Output of a DFT surrogate for known or invented materials (not calculations):

formula, space group, functional, result
Li4GaB3Se8, P2_1/m, ML-HSE06, ion-clamped dielectric constant 5.01
B2AsP, I-42d, ML-r2SCAN, ion-clamped dielectric constant 9.1
Sr2Ag2SeSF2, P4mm, ML-r2SCAN, ion-clamped dielectric constant 4.92
Fe2Se3, Imm2, ML-HSEsol, ion-clamped dielectric constant 8.5
Ca2SnO4, I4/mmm, ML-HSE06, ion-clamped dielectric constant 3.50
Y2MgNSe2F, P-1, ML-r2SCAN, ion-clamped dielectric constant 5.56
Na2CeMnO4, P-1, ML-r2SCAN+U and HSE06, ion-clamped dielectric constant 3.85
ordered Mg0.25Zn0.25Hg0.5Te, P-1, ML-r2SCAN, r2SCAN electronic dielectric constant 8.8
YReNSeF2, P-1, ML-r2SCAN, r2SCAN electronic dielectric constant 6.64
Li5Fe3(PO4)4, P2_1/c, ML-HSE06, ion-clamped dielectric constant 2.84
Na4Zn2CoNiF12, R-3c, ML-r2SCAN+U and HSE06, ion-clamped dielectric constant 2.13
CuMg4O5, C2, ML-r2SCAN, r2SCAN electronic dielectric constant 3.88
RbNdTe2, R-3m, ML-r2SCAN and r2SCAN+rVV10, ion-clamped dielectric constant 5.90
Cs14Ba14MgAl2Te25, Amm2, ML-HSE06, ion-clamped dielectric constant 4.50
Cs2C2O3, I213, ML-r2SCAN, r2SCAN electronic dielectric constant 2.39
YAgGe2Se4, Fmm2, ML-r2SCAN and r2SCAN+rVV10, ion-clamped dielectric constant 14.0
BaV(SbO4)2, C2/m, ML-HSE06, ion-clamped dielectric constant 3.70
BaBi2O4, C2/m, "ML-HSE06, on the structure from r2SCAN+rVV10", ε_∞ (HSE06) 4.34
Ca4Al3CrGeBO14, P1, ML-r2SCAN+U and HSE06, ion-clamped dielectric constant 3.03
Cu2MgSn3S8, R-3m, ML-HSE06, ion-clamped dielectric constant 7.37
LaBi5P2O14, Cmc21, ML-r2SCAN, ion-clamped dielectric constant 4.79
ZnCoS2, I-42d, ML-HSE06, ion-clamped dielectric constant 5.75
Na6Y2Tl3AsS12, C2/c, ML-HSE06, ion-clamped dielectric constant 5.84
CsAg2VSe2S2, P2, ML-r2SCAN, r2SCAN electronic dielectric constant 5.25
Y2Co2AlSb, I-42d, ML-r2SCAN, ion-clamped dielectric constant 19.9
ordered Sn0.5Ge0.5F3, C2/c, ML-r2SCAN, ion-clamped dielectric constant 2.70
ordered NaIn0.75Ga0.25O2, R-3m, ML-r2SCAN and HSE06, ion-clamped dielectric constant 3.36
Tl2InF5, Immm, ML-r2SCAN+U and HSE06, ion-clamped dielectric constant 2.88
MgBe2O3, Cmc2_1, ML-r2SCAN, r2SCAN electronic dielectric constant 2.92
BiInO3, Pc, ML-r2SCAN, ion-clamped dielectric constant 5.34
HfSiPO2N3, P21/c, ML-r2SCAN, r2SCAN electronic dielectric constant 4.42
BiB6SbO12, Pa-3, ML-r2SCAN, r2SCAN electronic dielectric constant 2.96